Properties predicted by machine learning (not first-principles results):

Calculations on CoFeF4 in #14 (absolute temperature 300 K) with ML-r2SCAN+U+rVV10 yield a k_L (no isotope scattering) of 7 W/mK.
With ML-r²SCAN, we obtain for LaRu2Pt2O8 in #2 a heat of formation of -1.4 eV/atom.
With ML-r²SCAN, we obtain for Mg2FeRh4In in #123 a ħω_p of 4.5 eV.
Calculations on the (11-20) surface of MgZnGa2AlAs3S2 in #160 with ML-r²SCAN yield a valence band maximum below the vacuum level of 5.4 eV.
Calculations on a CaMg2Bi2(0001) (P-3m1)/potassium cuprate(III) (010) (Cmcm) stack with ML-r2SCAN+rVV10 with HSE06 band edges yield a valence-band offset (CaMg2Bi2 minus KCuO2) of 3.0 eV.
With ML-r2SCAN+rVV10, we obtain for the (01-15) surface of SnBi2Se4 in #166 a valence band maximum below the vacuum level of 5.0 eV.
Calculations on Sc2Hf5N8 in #14 with ML-r²SCAN yield a bulk modulus B_0 of 232 GPa.
With ML-r2SCAN+rVV10, we obtain for Pd(001) on NbSi2(0001) (C40 structure) (remark: this method failed a lab check) a work of separation of 4.8 J/m2.
Calculations on a neutral B vacancy in SmHf6Fe3B2Ru6 in R3m (B-rich) with ML-r²SCAN yield a formation energy E_f of 2.1 eV.
With ML-r2SCAN+rVV10 with HSE06 band edges, we obtain for a C antisite on the H site (C_H) in C24H20N2O12 in #2 (remark: further charges may be stable) a trap level E_t − E_v (0/1-) of 2.6 eV.
With ML-r²SCAN, we obtain for MoReOs6 in P-6m2 a ħω_p of 6.0 eV.
With ML-r²SCAN, we obtain for LiZnGaAs2 in #115 a mean κ_lat at 300 K with no phonon–isotope scattering (r2SCAN phonon BTE) of 7 W/mK.
Calculations on I41md NbP(001) on F-43m ZnS(110), fit 2 with ML-r2SCAN+rVV10 (remark: this method failed a lab check) yield a work of separation of 2.3 J/m2.
Calculations on K3AsSe3 in #198 with ML-r2SCAN+rVV10 yield a bulk modulus B_0 of 17 GPa.
Calculations on the In0.6875Al0.3125P/Al0.25Ga0.75As heterojunction, coherently strained to (110)-oriented MgS with ML-HSE06 with spin–orbit coupling (remark: this method failed a lab check) yield a valence-band offset (In0.6875Al0.3125P minus Al0.25Ga0.75As) of -0.4 eV.
Calculations on Ca2ScAlS5 in #36 with ML-r²SCAN yield an ε_elec from r2SCAN of 5.4.
Calculations on Ca8CBr14O45 in P3m1 with ML-PBE0 yield a static dielectric constant κ of 6.5.
Calculations on a 4H-SiC channel with a Si0.8B0.2O1.38N0.35 dielectric with ML-r2SCAN with hybrid band edges (remark: a learned potential made the glass; this method failed a lab check) yield an electron barrier height of 3.0 eV.
Calculations on CsRb(SeH)2 in I4/m with ML-r2SCAN+rVV10 yield a valence-band hole effective mass of 1.9 mₑ.
Calculations on Ce on Zn's site in Zn3TeSe2 in Cc with ML-r2SCAN+rVV10 with HSE06 band edges (remark: further charges may be stable) yield a trap level E_t − E_v (1+/0) of 2.2 eV.
With ML-r2SCAN+rVV10 with HSE06 band edges, we obtain for Nb on Ga's site in Sr2GaSiP in P21/m (in the growth that favours it most) (remark: further charges may be stable) a formation energy with the Fermi level at midgap of 2.6 eV.
With ML-r²SCAN, we obtain for Al3In2Ga3Sb4As4 in #215 an ε_elec from r2SCAN of 12.
With ML-r²SCAN, we obtain for the (102) surface of Mg14InSn in #123 an E_surf of 0.7 J/m2.
With an ML model of a dielectric-dependent hybrid with spin–orbit coupling, we obtain for the SrZr0.5Sn0.5O3/strontium zirconate heterojunction, coherently strained to (001)-oriented PrScO3 (remark: this method failed a lab check) a valence-band offset (SrZr0.5Sn0.5O3 minus SrZrO3) of -0.2 eV.